Rough figures, taken from calculations and perturbed at random.

Going by approximate HSE06, the E$_{m}$ (3D) for Zn interstitial migration in calcium difluoride (CaF$_{2}$) (Fm$\bar{3}$m, no. 225, fluorite-type, charge state +2) should be 2.27 eV.
Method: approximate dielectric-dependent hybrid+SOC; property: valence band discontinuity ΔE$_{v}$ (positive if higher in β-Al$_{0.75}$Ga$_{1.25}$O$_{3}$); structure: the interface of β-Al$_{0.75}$Ga$_{1.25}$O$_{3}$ with β-Al$_{1.25}$In$_{0.25}$Ga$_{0.5}$O$_{3}$, strained to β-Al$_{0.75}$Ga$_{1.25}$O$_{3}$ ($\bar{2}$01) (remark: this method failed a lab check: barrier for holes); value: about 0.2 eV.
Evaluating the valence band offset (hole barrier) for a film of a-Ti$_{0.6}$Hf$_{0.4}$O$_{2}$ on gallium antimonide (remark: a learned potential made the glass; this method failed its lab check) with approximate r²SCAN with hybrid band edges gives about 3.33 eV.
Within approximate r²SCAN, the migration barrier ΔE$_{m}$ in all three dimensions (upper limit) for Si migration by the vacancy mechanism in La2O3 (P-3m1, hexagonal, on La's site, paired with a vacancy of La, charge -2) (remark: The lowest form's or the saddle's largest moves, in the smaller cell and then in HSE06, add up to over 0.8 Å, so HSE06's value is less sure) comes to about 2.9 eV.
Using approximate r²SCAN+rVV10, we find that the interface separation energy for Al(111) on TaB(111) (CrB structure) is 3.1 J m⁻².
For the binding energy for p-type limit, E$_{F}$ = E$_{v}$ (isolated defects minus complex) for the complex formed by a Fe-on-Ga substitution and a Be-on-Ga substitution in gallium mononitride (GaN), the approximate HSE06 value is about 0.34 eV.
The conduction band discontinuity ΔE$_{c}$ (positive if higher in InOBr) that approximate r²SCAN+rVV10 with HSE06 band edges assigns to the 2D heterostructure indium oxybromide/hafnium nitride chloride is 0.1 eV.
Evaluating the site energy w.r.t. the main interface site (substitutional, 1st Si atomic layer) for substitutional Se on Ge or Si sites at the Ge/Si(110) interface (areal density 1.59 × 10¹⁴ cm⁻²) with approximate r²SCAN gives about 0.1 eV.
The approximate r²SCAN functional places the highest solute-jump saddle-point energy E$_{sp}$ for migration of the Zn$_\text{Al}$–V$_\text{Al}$ pair in aluminium (Al) at about 1.04 eV.
Using approximate HSE06, we find that the binding energy for neutral pair from neutral constituents (isolated defects minus complex) for In on Si's site next to interstitial Fe in diamond cubic Si (Fd-3m) is 1.4 eV.
Evaluating the φ$_{Bp}$ for a ScNi$_{2}$ contact on O-terminated diamond(110) (remark: this method failed its lab check) with approximate r²SCAN with HSE06 band edges gives 1.7 eV.
Using approximate r²SCAN+rVV10, we find that the rigid work of separation for the AuIn$_{2}$(111)/single-layer tungsten disulfide junction is 0.42 J m⁻².
Estimated binding energy for neutral pair from neutral constituents (isolated defects minus complex) for the complex formed by a Sr-on-Hf substitution and a La-on-Hf substitution in hafnium(IV) oxide (HfO$_{2}$) (Pca2$_{1}$, no. 29) (remark: the host may rearrange around La_Hf–Sr_Hf(0)) (approximate HSE06): about -0.06 eV.
